These calculated values have been blurred a little, so none is exact.

The approximate r2SCAN+rVV10 with HSE06 band edges hole barrier for fcc Rh (100) on a stannite Cu2CdSnTe4 (001) substrate (remark: this method failed a lab check: a barrier's change between two metals on one substrate) is 0.5 eV.
In the approximate r2SCAN description of Si0.5Ge0.5 on (111) Si with As substitution for either Ge or Si at the interface (1.95×10¹⁴ per cm²) (remark: the alloy is an ordered stand-in), the energy relative to the main interface site (in place of Si, in the second atomic layer of Si) is about -0.01 eV.
The approximate r2SCAN (VASP, relaxed, k points: 4) result for the segregation energy from the bulk of B substituting for Ge in plane 1 at the interface of amorphous Ti0.50(Si,Ge)0.50 on Si0.5Ge0.5 (site 2, with 2 Ti, 2 Ge and 2 Si neighbors, sample 4) is about -0.1 eV.
With exchange and correlation described by approximate r2SCAN (VASP, relaxed, k points: 4), the shift of the electron barrier for B substituting for Si in plane 5 (site 2, 4 Si neighbors) at the a-Ti0.50Si0.50/Si interface, sample 20 is 1.08 eV.
The predicted segregation energy (from the interior of Al0.25Ga0.75N) for Bi incorporated on the N sublattice at the Al0.25Ga0.75N-on-GaN(0001) interface (2.85×10¹⁴ per cm²), using approximate r2SCAN, is -0.43 eV.
The approximate r2SCAN top of the highest hop in which the guest moves for diffusion of aluminum-site beryllium via aluminum vacancies in θ-Al2O3 (C2/m, charge state -4) (remark: The guest and the vacancy have formal charges of one sign, so they may repel, and be kept together only by the definition) is about 1.43 eV.
The approximate HSE06 prediction for the segregation energy (from the interior of In0.5Ga0.5P) of Mn in place of Al, Ga or In at the interface of In0.5Al0.5P on In0.5Ga0.5P(001) (1.55×10¹⁴ per cm²) is 0.05 eV.
Result for C substituting for Si on the film side of the interface between Si and amorphous Ni0.50Si0.50 (sample 3, site 2, coordinated by 3 Ni and 2 Si), approximate r2SCAN (VASP, relaxed) level, shift of the electron barrier: about -0.09 eV.
Note on Si0.75Ge0.25 on (110) Si with S substitution for either Ge or Si at the interface (1.19×10¹⁴ per cm²) (remark: the alloy is an ordered stand-in): segregation energy (from the interior of Si) with approximate r2SCAN is -0.15 eV.
We report the approximate PBE0 binding energy (positive if they attract) (Hf_Al(-1) + Hf_Al(-1) → Hf_Al–Hf_Al(-2)) for Hf on Al's site next to Hf on Al's site in α-Al2O3 (R-3c) as 1.69 eV.
According to approximate r2SCAN, the lowest energy found relative to the nearest pair (charge +3, 4.28 Å apart) for the V_O–Si_In complex in cubic In2O3 equals about 1.06 eV.
Based on approximate r2SCAN+rVV10 with HSE06 band edges, the electron barrier from the lower sheet into the upper for BiTeBr/ZrS2 bilayer is estimated at about -0.3 eV.
What does approximate r2SCAN give for the segregation energy (from the interior of AlN) of P incorporated on the N sublattice at the AlN-on-GaN(0001) interface (0.71×10¹⁴ per cm²)? -1.37 eV.
According to approximate r2SCAN, the lowest energy found relative to the nearest pair (charge 0, 3.23 Å apart) for Al on Ga's site next to As on N's site in wurtzite GaN (P63mc) equals about -0.26 eV.
